ML-r2SCAN with HSE06 band edges gives Zn at the In position in In2CTe (I-42d) (growth conditions giving the lowest defect formation energy) (remark: further charges may be stable) an energy of defect formation with the Fermi level at the gap centre of 1.27 eV.